Learned estimates of DFT results for real and hypothetical materials (not calculations).

Migration of the aluminum vacancy in Al2SeS2 in Immm (ion charge: 3, path: the easiest) was studied in ML-r2SCAN+rVV10 on a learned potential's paths, where its migration barrier equals 0.9 eV.
a (211)-oriented Ag2ZnSnO4 surface in I-4 was studied in ML-RPBE, where its adsorption energy of H by RPBE equals -0.6 eV.
the Cu(111)/ML phosphorene contact was studied in ML-r2SCAN+rVV10, where its unrelaxed work of separation equals 1.5 J/m².
β-Ga2O3/β-Al1.5Ga0.5O3 on β-Al1.25In0.25Ga0.5O3(010) was studied in an ML model of a dielectric-dependent hybrid + SOC (remark: this method failed a lab check), where its hole barrier from the first layer into the second equals 0.1 eV.
Within ML-r2SCAN+U, SrCaMg4Ge8O24 in P21 is found to have a shear modulus of 41 GPa.
Within ML-DFT-r2SCAN, glassy Sb29Se6Si39Te26 (remark: a learned potential made the glass) is found to have a static dielectric constant of 19.
Within ML-r2SCAN+U, MgNiRh4O10 in I41md is found to have a shear modulus of 77 GPa.
Within ML-DFT-r2SCAN, La2Sc2CSb2 in I4/mmm is found to have an energy of formation of -1.1 eV per atom.
K3FeNi2F9 in C2 was studied in ML-DFT-HSE06, where its estimated band gap equals 3.8 eV.
the amorphous HfO2–Ca3Sn interface was studied in ML-DFT-r2SCAN (remark: a learned potential made the glass; this method failed a lab check), where its effective work function equals 3.2 eV.
Pt(001) on MgCO3(10−14) (calcite structure) was studied in ML-r2SCAN+rVV10 with HSE06 band edges, where its electron barrier equals 3.6 eV.
Within ML-DFT-r2SCAN, a (01-12)-oriented Ta3C2H surface in R3m is found to have a work function of 3.9 eV.
Within ML-DFT-r2SCAN, CuGa2VN4 in F-43m is found to have an estimated band gap of 0.8 eV.
Within ML-DFT-r2SCAN, Na2B4N5H in Pnma is found to have an electronic permittivity of 3.2.
YZr2ScSiGeN2 in R3m was studied in ML-DFT-r2SCAN, where its estimated band gap equals 0.0 eV.
Within ML-r2SCAN with HSE06 band edges, a film of ZrGa2 on GaP(110) (remark: this method failed a lab check) is found to have an electron barrier of 1.1 eV.
Within ML-RPBE, a (150)-oriented NiBe2Al4 surface in Cmcm is found to have a work function of 4.1 eV.
Within ML-DFT-r2SCAN, SrSn(GaO3)2 in R-3 is found to have a mean linear thermal expansion at 300 K of 7 ppm/K.
Within ML-r2SCAN with HSE06 band edges, a film of TaPd2 on InP(001) (remark: this method failed a lab check) is found to have an electron barrier of 0.4 eV.
non-crystalline As27Hf73 was studied in ML-r2SCAN with HSE06's shift (remark: a learned potential made the glass; this method failed a lab check), where its estimated Tauc gap equals 2.8 eV.
Within ML-DD-RSH-CAM, a selenium vacancy (VSe) in ordered SiSe0.5S1.5 in Cm (remark: further charges may be stable) is found to have a transition level above valence band (0/-1) of 4.0 eV.
amorphous Zn52Si24P20Ge4 oxide was studied in ML-r2SCAN+rVV10 (remark: a learned potential made the glass), where its formation energy equals -2.2 eV/atom.
KCuAgGeF8 in P21/m was studied in ML-DFT-r2SCAN, where its hole mass equals 15 m_e.
Within ML-r2SCAN+rVV10 with HSE06 band edges, Fm-3m Al(100) on R-3m NaYS2(0001) (remark: this method failed a lab check) is found to have an electron barrier of 2.5 eV.
Within ML-DFT-r2SCAN, a (151)-oriented Zr3Al6Si surface in Cmmm is found to have a surface energy of 1.6 J/m².
Within ML-DFT-r2SCAN, a (110)-oriented MgPd4H4 surface in I4/m is found to have an adsorption energy of H by r2SCAN of -0.2 eV.
Li3PaNp2Se6 in C2/m was studied in ML-r2SCAN+rVV10, where its plasma frequency equals 0.9 eV.
Within ML-r2SCAN+rVV10, the Hf(0001)/ML arsenene contact is found to have a unrelaxed work of separation of 3.5 J/m².
Nd3ZnAlS7 in P63 was studied in ML-DFT-r2SCAN (remark: without LO-TO splitting), where its top optical phonon equals 479 cm⁻¹.
Nb2NiS6 in C2/m was studied in ML-r2SCAN+rVV10, where its shear modulus equals 25 GPa.
Within an ML model of the study of a defect (r2SCAN+rVV10, against HSE06's band edges), a phosphorus-on-tellurium substitution (PTe) in ordered GeTe0.25Se0.75 in Pmn21 (remark: further charges may be stable) is found to have a defect's formation energy in mid-gap, under the growth that favours it of 0.1 eV.
Within ML-r2SCAN+rVV10, Fe(110) on B-ended ReB2(0001) (rhenium diboride structure) (remark: this method failed a lab check) is found to have a work of separation of 4.2 J/m².